Machine-learning estimates, not calculations

alpha-SnO (space group P4/nmm), nearest-neighbour pair of the Sc-on-Sn substitution and one Li atom in an interstitial position by surrogate HSE06 => fixed-charge binding energy for Sc_Sn(-1) + Li_i(+1) → Sc_Sn–Li_i(0) 0.41 eV
zinc-blende InP (space group F-43m), complex of carbon in place of one indium atom and a zinc atom occupying an indium site by surrogate HSE06 => binding energy for E_F pinned at the valence band's top 0.33 eV
rutile GeO2, first-neighbour pair formed by Na substituting for Ge and an interstitial Na atom by ML-HSE06 => binding energy, neutral complex from neutral partners 4 eV
β-Ga2O3, Li-on-Ga substitution next to one C atom in an interstitial position by estimated HSE06 => stabilization energy of the pair in Li_Ga(+1) + C_i(+2) → Li_Ga–C_i(+3) 2.17 eV
hexagonal La2O3, Ta atom at an interstitial site carrying total charge 0 by ML-predicted r2SCAN => migration barrier 1.35 eV
diamond cubic Si, complex of an interstitial Ni atom and the Na_i defect at nearest-neighbour separation by ML-HSE06 => binding energy for Na_i(+1) + Ni_i(0) → Na_i–Ni_i(+1) 0.06 eV
HfZrO4 (space group Pc), complex of a Li atom occupying a Zr site and interstitial H, an ordered alloy by surrogate HSE06 => binding energy for Li_Zr(0) + H_i(+1) → Li_Zr–H_i(+1) 0.75 eV
cubic GaAs, Na atom occupying a Ga site beside In replacing a Ga atom by ML-estimated HSE06 => energy released by the reaction In_Ga(0) + Na_Ga(-1) → In_Ga–Na_Ga(-1) 0.03 eV
alpha-quartz SiO2, Sn on Si's site next to a vacancy of Si by surrogate HSE06 => reaction energy gain for Sn_Si(0) + v_Si(-2) → Sn_Si–v_Si(-2) 1.91 eV
Si2N2O, diffusing Bi interstitials carrying total charge +1, orthorhombic by surrogate r2SCAN => migration barrier 1.02 eV
wurtzite AlN (space group P63mc), nearest-neighbour configuration of interstitial Mn and La substituting for Al by ML-predicted HSE06 => energy lowering upon pairing, La_Al(0) + Mn_i(+2) → La_Al–Mn_i(+2) 0.43 eV
bulk hexagonal BN, C_N-Li_B pair by estimated HSE06 (remark: shallow levels aren't counted) => charge transition level (-2/-3) below the conduction band minimum 0.68 eV
monoclinic HfO2 (space group P21/c), interstitial Co atom paired with Si occupying one Hf site at nearest-neighbour distance by ML-HSE06 => binding energy (positive if they attract) (between neutral defects) 1.24 eV
Ge, Cl_i(-1), diamond-cubic by ML-estimated r2SCAN => activation energy for migration 1.08 eV
SiC (space group P63mc), interstitial Co, q = +3, 4H by ML-r2SCAN => hopping barrier for long-range diffusion 3.12 eV
NiSi2 (space group Fm-3m), Sb_Si–V_Si pair, fluorite-type by surrogate r2SCAN => migration barrier 1.74 eV
sapphire (Al2O3), nearest-neighbour pair of interstitial C and the Ca_Al substitutional defect by ML-predicted HSE06 (remark: shallow levels aren't counted) => +1/0 transition level relative to the CBM (downward) 5.19 eV
bixbyite Y2O3, C on O's site next to interstitial Co by ML-estimated HSE06 (remark: shallow levels aren't counted) => thermodynamic charge transition level (+5/+3) from the valence band 2.19 eV
zinc-blende BAs, complex of one Ga atom in place of a host As atom and one P atom in place of a host As atom at nearest-neighbour separation by ML-HSE06 => binding energy associated with Ga_As(-2) + P_As(0) → Ga_As–P_As(-2) 0.02 eV
wurtzite GaN, +3 state of interstitial Co atoms by estimated r2SCAN => migration barrier 2.14 eV
GaP, Ge on interstitial sites, q = +4, zinc-blende by ML-r2SCAN => activation energy for migration 1.95 eV
zircon, ZrSiO4, lithium atom at an interstitial site beside a Cd_Si substitution by ML-estimated HSE06 => pair binding energy at total charge +1 0.53 eV
TiO2 (space group P42/mnm), migration of interstitial W, rutile, charge +3 by ML-r2SCAN => long-range migration barrier 1.92 eV
wurtzite BeO, P_O substitution paired with a Zn_Be substitution by surrogate HSE06 => binding energy of the complex formed via P_O(-1) + Zn_Be(0) → P_O–Zn_Be(-1) 0.75 eV
monoclinic ZrO2 (space group P21/c), In substituting for Zr immediately neighbouring one F atom in an interstitial position by estimated HSE06 (remark: shallow levels aren't counted) => 0/-2 ionization level above the VBM 1.69 eV
InGaZnO4 (space group P2/m), substitutional Te on the O site and substitutional Te on the O site side by side, an ordered alloy by ML-estimated HSE06 (remark: shallow levels aren't counted) => ε(+3/+2) − E_V 0.71 eV
SiGe, ordered as zinc blende (the real alloy is random), complex of a missing germanium atom and a sodium atom at an interstitial site by surrogate HSE06 => binding energy (positive if they attract) (v_Ge(-3) + Na_i(+1) → v_Ge–Na_i(-2)) 1.76 eV
rhombohedral LaAlO3, Ga_La-Co_i pair by ML-estimated HSE06 (remark: shallow levels aren't counted) => (-1/-2) level measured from the valence band maximum 4.72 eV
β-Si3N4, single O interstitial adjacent to the Fe-on-Si substitution by ML-HSE06 => binding energy with pair and constituents neutral 0.79 eV
bixbyite In2O3 (space group Ia-3), nearest-neighbor pair of sulfur substituting for oxygen and aluminum on the indium site by ML-estimated HSE06 => charge-neutral pair binding energy 0.32 eV
zinc-blende ZnTe, vacancy-mediated Si_Te (V_Te partner) in the 0 charge state by ML-r2SCAN => diffusion barrier 1.68 eV
cubic Sc2O3, Be substituting for Sc directly beside As at a site normally held by O by estimated HSE06 => association energy for As_O(0) + Be_Sc(-1) → As_O–Be_Sc(-1) 1.39 eV